Surrogate-model predictions

estimated r2SCAN+rVV10 predicts that Pm-3m YPd3(111) on Pm-3m ScPd3(111) has a work of separation (WoS) of 3.75 J/m^2.

estimated r2SCAN+rVV10 gives YZn(111)/V(110) a work of separation (WoS) of 3.26 J/m^2.

estimated r2SCAN+rVV10 gives AgInS₂(110)/Ge(111) a work of separation (WoS) of 1.17 J/m^2.

estimated r2SCAN+rVV10 gives AlB2-type YSi₂(10-11)/Ni₃N(0001) a work of separation (WoS) of 3.54 J/m^2.

estimated r2SCAN+rVV10 gives Rh(111)/TaSb₂(20-1) a work of separation (WoS) of 3.03 J/m^2.

estimated r2SCAN+rVV10 predicts that BaNb₇O₉(001)/ThRh₃(111) has a work of separation (WoS) of 1.75 J/m^2.

estimated r2SCAN+rVV10 gives Ti₅Al₂C₃(0001)/ZrGeTe₄(010) (remark: this method failed a lab check: work of separation) a work of separation (WoS) of 2.6 J/m^2.

estimated r2SCAN+rVV10 predicts that Ca(111) on top of MoO₂(010) (remark: this method has passed no lab check, and failed one on pairs that react) has an interfacial cleavage energy of 3.16 J/m^2.

estimated r2SCAN+rVV10 gives ZrB₁₂(110)/MgSiN₂(010) (remark: this method failed a lab check: work of separation) a work of separation (WoS) of 3.08 J/m^2.

estimated r2SCAN+rVV10 gives Nb₃B₄(001)/InI(111) (remark: this method failed a lab check: work of separation) a work of separation (WoS) of 1.82 J/m^2.

estimated r2SCAN+rVV10 predicts that SrCaGe(001)/RbSmS₂(0001) has a work of separation (WoS) of 0.66 J/m^2.

estimated r2SCAN+rVV10 gives Fm-3m TaC(100) on R-3 ZnPdF6(12-32) (remark: this method failed a lab check: work of separation) a work of separation (WoS) of 3.09 J/m^2.